1. film of TiO₂ (101) [P4₂/mnm] on rhombohedral Ni₃C (112̄3), fit 4: ML-r2SCAN+rVV10 (remark: this method failed a lab check) interfacial work of separation 1.99 J m⁻²